According to ML-r2SCAN, V$_{2}$Co$_{3}$Al [R-3m] has a shear elastic modulus of 91 GPa.